These calculated values have been blurred a little, so none is exact

According to approximate HSE06, the Sn_Ga–Si_Ga pair in zinc-blende AsGa has a pair binding energy (isolated defects minus complex) for neutral pair from neutral constituents of 0.14 eV.

At the approximate HSE06 level, B on Si's site next to interstitial H in zinc-blende SiGe in F-43m (an ordered alloy) (remark: B_Si–H_i(0) can rearrange into a lower defect; B_Si–H_i(-2) can rearrange into a lower defect; at or just beyond a band edge in HSE06) shows a (0/2-) CTL above the VBM of 1.67 eV.